Properties predicted by machine learning for materials that may not exist (not calculations).

At the ML-DFT (r2SCAN) level, monoclinic HfRhAs (space group P2_1) shows an estimated bandgap energy of 0.0 eV.

At the ML-vdW-DF3-opt2 level, the rhombohedral Tb3TiC2 (01-15) surface (space group R-3m) shows a vacuum work function of 3.1 eV.

According to ML-DFT (r2SCAN), triclinic Mg28ZnCd7Ni4S5O35 (space group P-1) has a static relative permittivity of 14.

According to ML-r²SCAN+rVV10, Pu4BiSbTe2 (space group P2/m) has a plasma frequency ωp of 1.1 eV.

At the ML-r²SCAN+rVV10 with HSE06 band edges level, GaTe monolayer contacted by W (110) (remark: this method failed a lab check) shows a Schottky barrier height for electrons of 0.7 eV.

At the ML-DFT (r2SCAN) level, tetragonal Sc5Pd4Ga (space group P4/mmm) shows a bulk elastic modulus of 112 GPa.

According to ML-DFT (r2SCAN), monoclinic Cu3B3Se2SO3 (space group Cc) (evaluated at temperature T = 300 K) has a lattice thermal conductivity κ_pure of isotopically pure material of 2.9 W/m·K.

At the ML-DFT (r2SCAN) level, the (001) surface plane of α-TaO(PO4) (from the bulk band edges) shows a valence band maximum below the vacuum level of 9.5 eV.

At the ML-DFT (r2SCAN) level, cubic Pd9Pt6Cu17 (space group Fm-3m) shows a formation energy from the elements of -0.1 eV per atom.

At the ML-DFT (r2SCAN) level, the monoclinic Li2Zr7N10 (001) surface (space group C2/m) shows a valence band maximum below the vacuum level of 4.6 eV.

At the ML-DFT (r2SCAN) level, orthorhombic ScAl7Zn4Te8Se8 (space group Cccm) (evaluated at temperature T = 300 K) shows a lattice thermal conductivity κ_pure of isotopically pure material of 2.5 W/m·K.

At the ML-r²SCAN+rVV10 with HSE06 band edges level, Pnma PtSi(011) on F-43m CdS(110) (remark: this method failed a lab check) shows a Schottky barrier height for electrons of 0.2 eV.

According to ML-r²SCAN+rVV10, Mo (110) on an YF3 (010) substrate (remark: this method failed a lab check) has an ideal work of separation of 0.6 J/m².

According to ML-r²SCAN+U, monoclinic Ac4Cu3WO12 (space group P2_1/c) has a rigidity modulus of 57 GPa.

At the ML-DFT (r2SCAN) level, rhombohedral CoSr2F6 (space group R-3c) shows a rigidity modulus of 32 GPa.

According to ML-HSE06+SOC, the ZnS0.25Se0.75/In0.4375Al0.125Ga0.4375P heterojunction on GaAs(001) (remark: this method failed a lab check) has a VBO (ZnS0.25Se0.75 relative to In0.4375Al0.125Ga0.4375P) of -0.4 eV.